Rough figures, taken from calculations and perturbed at random.

System: Cl on O's site next to N on O's site in wurtzite ZnO (P63mc); functional: approximate PBE0; transition level above valence band (+1/0): 1.9 eV.
For the transition level above valence band (+4/+1) of C on N's site in wurtzite AlN (P63mc) (remark: C_N(+4) may not be converged), approximate PBE0 yields 0.64 eV.
What does approximate r²SCAN give for the transition level above valence band (-1/-2) of Mo on W's site next to a vacancy of W in 2H-WS2 (P63/mmc)? 0.73 eV.
For reference, the approximate r²SCAN transition level above valence band (+1/0) for the (N_O + V_O) complex in low quartz (silica) (remark: N_O–v_O(+1) has rearranged away from the named sites; N_O–v_O(0) has rearranged away from the named sites) is 2.93 eV.
For the transition level above valence band (+1/-1) for the (Al_Zn + Oᵢ) complex in InGaZnO₄ (IGZO) (P2/m, an ordered alloy), the approximate r²SCAN value is about 1.18 eV.
Question: For the (C_O + Liᵢ) complex in beta-gallium oxide, what is the transition level above valence band (+1/-1) in approximate HSE? Answer: about 3.8 eV.
The entry for the (F_O + F_O) complex in α-alumina (R3̄c) records the approximate HSE transition level above valence band (0/-2) as 7.95 eV.
Our approximate PBE0 estimate of the transition level above valence band (0/-2) for the (C_N + C_N) complex in beta-silicon nitride (P6₃/m) is about 3.55 eV.
Within the approximate r²SCAN approximation, the transition level above valence band (0/-2) for Be on B's site next to interstitial H in cubic BAs (F-43m) takes the value about 1.70 eV.
The transition level above valence band (-1/-3) that approximate PBE0 assigns to B on Be's site next to a vacancy of Be in wurtzite BeO (P63mc) is about 9.11 eV.
Note that the approximate PBE0 transition level above valence band (0/-2) for the (Zr_Hf + Oᵢ) complex in HfO₂ (hafnium oxide) (Pca2₁) is 2.58 eV.
For a system consisting of the (Mg_Hf + W_Hf) complex in HfZrO₄ (HZO) (Pc, an ordered alloy) (remark: the host may rearrange around Mg_Hf–W_Hf(+2)), the approximate r²SCAN transition level above valence band (+2/+1) is 0.11 eV.
For As on Si's site next to a vacancy of C in 4H-SiC (P63mc), we find the approximate r²SCAN transition level above valence band (0/-1) to be about 2.10 eV.
